# ML estimates for possibly hypothetical materials

We ran ML-r2SCAN on InSb3PtO8 [C2] and found that its r2SCAN electronic dielectric constant is 4.91.
When K$_6$OI$_4$ [R-3c] is calculated with ML-r2SCAN, the r2SCAN electronic dielectric constant is 2.83.
When NaLaS2 [R-3m] is calculated with ML-r2SCAN, the r2SCAN electronic dielectric constant is 4.74.
We ran ML-r2SCAN on CuFe$_2$InSe$_4$ [I-42m] and found that its r2SCAN electronic dielectric constant is 9.2.
When Rb8Co3O8 [I-4] is calculated with ML-r2SCAN, the electronic contribution to the dielectric constant is 3.47.
When LaGe$_4$Bi$_2$CBrO$_{10}$ [I-4] is calculated with ML-r2SCAN, the r2SCAN electronic dielectric constant is 4.17.
When Re$_3$SeCl$_7$ [P3m1] is calculated with ML-r2SCAN and r2SCAN+rVV10, the electronic contribution to the dielectric constant is 5.43.
We ran ML-r2SCAN on CsF (cesium fluoride) [P6$_3$/mmc] and found that its r2SCAN electronic dielectric constant is 2.36.
When Nd$_2$MgPtO$_6$ [P2$_1$/c] is calculated with ML-r2SCAN, the electronic contribution to the dielectric constant is 5.01.
When Al$_2$GeS$_4$ [P-1] is calculated with ML-r2SCAN and HSE06, the electronic contribution to the dielectric constant is 6.80.
When CaAgSF [P4/nmm] is calculated with ML-r2SCAN, the electronic contribution to the dielectric constant is 4.98.
When Ti(SO$_3$)$_2$ (titanium(IV) sulfite) [P2$_1$/c] is calculated with ML-HSE06, on the structure from r2SCAN, the electronic contribution to the relative permittivity at the HSE06 level is 3.72.